Rough figures, taken from calculations and perturbed at random

Compound	Case	Method	Stabilization energy of the pair in C_O(-2) + H_i(+1) → C_O–H_i(-1) [eV]
baddeleyite-type HfO2	extra, interstitial H atom beside C in place of one O atom	approximate HSE06	1.99